* PrGeO3 in Pnma, no. 62: ML-r2SCAN+U widest phonon gap 28 cm-1
* InV(BF4)F2 in P1, no. 1: ML-r2SCAN+U widest phonon gap 210 cm-1
* Sr2Fe2SiO7 in P21: ML-r2SCAN meta-GGA widest phonon gap 144 cm-1
* Mg2SiSe2S2 in Pnma, no. 62: ML-r2SCAN meta-GGA widest phonon gap 74 cm-1
* Cu2YCrO4 in P-3m1, no. 164: ML-r2SCAN meta-GGA widest phonon gap 36 cm-1
* Rb2Ca2AsP in P4mm, no. 99: ML-r2SCAN+rVV10 widest phonon gap 11 cm-1
* Cs2Mo3O9(SeO3) in P63: ML-r2SCAN meta-GGA widest phonon gap 116 cm-1
* Cu3Cr2O8(OLi)2 in P-1, no. 2: ML-r2SCAN meta-GGA widest phonon gap 230 cm-1
* PuGeS in P4/nmm: ML-r2SCAN meta-GGA widest phonon gap 39 cm-1
* Ba3V2In4Pd3F24 in I4/mcm, no. 140: ML-r2SCAN meta-GGA widest phonon gap 32 cm-1
* Na3CaCl5 in Pnma: ML-r2SCAN+rVV10 widest phonon gap 0 cm-1
* Ga2FeCu2GeS6 in R3c, no. 161: ML-r2SCAN meta-GGA widest phonon gap 25 cm-1